Machine-learning estimates, not calculations

[ML-estimated HSE06] monoclinic HfO2 [P21/c], yttrium replacing a hafnium atom next to a nitrogen atom at an interstitial site: energy lowering upon pairing, Y_Hf(0) + N_i(+3) → Y_Hf–N_i(+3) = 0.71 eV